{"formula": "Ba3CaZn2W2O12", "sg": "R3m", "case": "lanthanum atom occupying a barium lattice site (La_Ba)", "xc": "ML-HSE06", "remark": "further charges may be stable", "trap level E_t − E_v (0/+) [eV]": 3.94}
{"formula": "zinc metastannate (ZnSnO3)", "sg": "R-3", "case": "antimony atom occupying a tin lattice site (Sb_Sn)", "xc": "ML-r2SCAN with HSE06 band edges", "remark": "further charges may be stable", "trap level E_t − E_v (0/+) [eV]": 3.34}
{"formula": "silver aluminate (AgAlO2)", "sg": "I-42d", "case": "antisite oxygen on the aluminum sublattice (O_Al)", "xc": "ML-r2SCAN with HSE06 band edges", "remark": "further charges may be stable", "trap level E_t − E_v (0/+) [eV]": 1.01}
{"formula": "KRb4In6CoTe8Ir2", "sg": "P-4", "case": "vanadium atom occupying a cobalt lattice site", "xc": "ML-HSE06", "remark": "further charges may be stable", "trap level E_t − E_v (0/+) [eV]": 0.60}
{"formula": "BaCr2S4", "sg": "Pnma", "case": "interstitial Ba", "xc": "ML-r2SCAN+rVV10 with HSE06 band edges", "remark": "further charges may be stable", "trap level E_t − E_v (0/+) [eV]": 1.90}
{"formula": "tungsten sulfoselenide (WSeS)", "sg": "P-6m2", "case": "oxygen atom occupying a selenium lattice site (O_Se)", "xc": "ML-DD-RSH-CAM", "remark": "further charges may be stable", "trap level E_t − E_v (0/+) [eV]": 0.01}
{"formula": "indium sulfide (In2S3)", "sg": "R-3c", "case": "fluorine atom occupying a sulfur lattice site (F_S)", "xc": "ML-HSE06", "remark": "further charges may be stable", "trap level E_t − E_v (0/+) [eV]": 1.38}
{"formula": "Ag2SnTeSe2", "sg": "Cmc2_1", "case": "antisite tin on the silver sublattice (Sn_Ag)", "xc": "ML-r2SCAN+rVV10 with HSE06 band edges", "remark": "further charges may be stable", "trap level E_t − E_v (0/+) [eV]": 0.69}
{"formula": "barium copper scandium sulfide (BaCuScS3)", "sg": "Cmcm", "case": "magnesium atom occupying a copper lattice site (Mg_Cu)", "xc": "ML-r2SCAN with HSE06 band edges", "remark": "further charges may be stable", "trap level E_t − E_v (0/+) [eV]": 1.74}
{"formula": "strontium copper scandium selenide (SrCuScSe3)", "sg": "P2_1/m", "case": "zirconium atom occupying a scandium lattice site (Zr_Sc)", "xc": "ML-HSE06", "remark": "further charges may be stable", "trap level E_t − E_v (0/+) [eV]": 1.18}
{"formula": "CsSmGeS4", "sg": "P212121", "case": "Sm on Cs's site", "xc": "ML-r2SCAN+rVV10 with HSE06 band edges", "remark": "further charges may be stable; 4f levels left out", "trap level E_t − E_v (0/+) [eV]": 2.30}
{"formula": "zinc beryllium sulfide (Zn3BeS4)", "sg": "R3m", "case": "antisite sulfur on the beryllium sublattice (S_Be)", "xc": "ML-r2SCAN+rVV10 with HSE06 band edges", "remark": "further charges may be stable", "trap level E_t − E_v (0/+) [eV]": 0.65}
{"formula": "LiNbO3-type magnesium metasilicate", "case": "cobalt atom occupying a magnesium lattice site (Co_Mg)", "xc": "ML-r2SCAN with HSE06 band edges", "remark": "further charges may be stable", "trap level E_t − E_v (0/+) [eV]": 2.13}
{"formula": "Na2TlRhO4", "sg": "P2/m", "case": "N on O's site", "xc": "ML-r2SCAN with HSE06 band edges", "remark": "further charges may be stable", "trap level E_t − E_v (0/+) [eV]": 0.31}
{"formula": "potassium tetracyanopalladate(II) (K2Pd(CN)4)", "sg": "P2_1/c", "case": "antisite carbon on the palladium sublattice (C_Pd)", "xc": "ML-HSE06", "remark": "further charges may be stable", "trap level E_t − E_v (0/+) [eV]": 1.38}
{"formula": "yavapaiite-type BaSn(PO4)2", "case": "interstitial barium (Ba_i)", "xc": "ML-HSE06", "remark": "further charges may be stable", "trap level E_t − E_v (0/+) [eV]": 4.99}